These calculated values have been blurred a little, so none is exact

| formula | space group | case | theory | remark | result |
|---|---|---|---|---|---|
| β-Ga2O3 | C2/m | F on O's site next to Zr on Ga's site | approximate HSE06 | F_O–Zr_Ga(0) has rearranged away from the named sites; at or just beyond a band edge in HSE06 | thermodynamic +2/0 level above the valence band 3.92 eV |
| monoclinic HfO2 | P21/c | nearest-neighbour pair of N occupying one O site and substitutional Ba on the Hf site | approximate HSE06 | Ba_Hf–N_O(+4) may not be converged; the host may rearrange around Ba_Hf–N_O(+3); the host may rearrange around Ba_Hf–N_O(+4) | +4/+3 level, VBM-referenced -0.05 eV |